AgScO2 (01-12) (R-3m)/RuSe2 (100) (Pa-3) interface
functional: ML-r²SCAN+rVV10 with HSE06 band edges
valence offset (film less substrate): -0.7 eV

NdAsO4 in #44
functional: ML-DFT-r2SCAN
electronic permittivity by r2SCAN: 3.4

Mn3In8Ru2Rh in #156, (0001) facet
functional: ML-DFT-r2SCAN
work function: 4.2 eV

amorphous Hf0.62Ge0.27Al0.11O1.945
functional: ML-r²SCAN+rVV10
remark: a learned potential made the glass
formation energy: -3.1 eV/atom

Y3ScGa4O12 in #206
functional: ML-HSE06, on the structure from r²SCAN
electronic permittivity in HSE06: 3.8

Li2B4N5H in #166, (10-14) facet
functional: ML-DFT-r2SCAN
ionization energy: 4.6 eV

CsLiUSe3 in #63
functional: ML-DFT-HSE06
electronic permittivity: 4.9

amorphous Si53Te47 oxide
functional: ML-DFT-r2SCAN
remark: a learned potential made the glass
static dielectric constant: 10

Hg2GeSe4 in #121, temperature: 300
functional: ML-DFT-r2SCAN
mean lattice thermal conductivity with one isotope of each element at 300 K by the Boltzmann equation in r2SCAN: 0.7 W/(m K)

Pd8Zn in #139
functional: ML-DFT-r2SCAN
shear modulus: 49 GPa

YCoIn5 in #123
functional: ML-DFT-r2SCAN
plasma frequency: 4.3 eV

ZrO2 covered by Be3Tl
functional: ML-DFT-r2SCAN
remark: a learned potential made the glass
unrelaxed work of separation: 2.5 J/m²

TaIr3 on CdZnTe2(001)
functional: ML-DFT-r2SCAN
interface energy: 1.5 J/m²

LiCr2N3 in #63
functional: ML-DFT-r2SCAN
bulk modulus: 107 GPa

AgAlS2 in #15, (001) facet
functional: ML-DFT-r2SCAN
surface energy: 0.3 J/m2

CuNbWO6 in P-421m
functional: ML-DFT-r2SCAN
bulk modulus: 159 GPa

TlCd3O(OH)4Br3 in P21
functional: ML-HSE06+D3
formation energy: -1.1 eV/atom

P-6m2 TaN(10-11) on Pmmn Ag3Sn(001)
functional: ML-r²SCAN+rVV10
remark: this method failed a lab check
work of separation: 2.9 J/m²

PdCoO2–β-Ga2O3 (001) interface
functional: ML-DFT-r2SCAN
interface energy: 0.7 J/m²

Sc2MnGe2 in C2/m
functional: ML-DFT-r2SCAN
shear modulus: 64 GPa

YRuH6 in #166, (11-20) facet
functional: ML-DFT-r2SCAN
surface energy: 0.5 J/m2

Hf3Cu3Ag11Pd4 in #160, (11-20) facet
functional: ML-RPBE
adsorption energy of S by RPBE: -2.0 eV

FrRb2As in #63, Fr self-interstitial
functional: ML-r²SCAN with HSE06 band edges
remark: further charges may be stable
transition level above valence band (+1/0): 0.7 eV

amorphous Si65Sc23La12 oxynitride with 27% N
functional: ML-DFT-r2SCAN
remark: a learned potential made the glass
formation energy: -2.6 eV/atom